These calculated values have been blurred a little, so none is exact

{"compound": "HfO2", "space_group": "Pca21", "system": "nearest-neighbour configuration of a single Y atom replacing Hf and a single O vacancy", "method": "approximate HSE06", "complex binding energy, Y_Hf(-1) + v_O(+1) → Y_Hf–v_O(0) [eV]": 0.19}
{"compound": "diamond cubic Si", "space_group": "Fd-3m", "system": "Se_Si substitutional defect in the first coordination shell of S at a site normally held by Si", "method": "approximate HSE06", "binding energy, neutral complex from neutral partners [eV]": 1.68}